Machine-learning estimates, not calculations

{"compound": "Nb5Si3(100) [I4/mcm] on top of VNi3(001) [I4/mmm]", "method": "estimated r²SCAN+rVV10", "work of separation [J/m²]": 4.73}
{"compound": "rock salt-structured LiF(110)/Cr(110) interface", "method": "estimated r²SCAN+rVV10", "remark": "this method failed a lab check: a work of adhesion's change between two substrates", "work of separation [J/m²]": 0.93}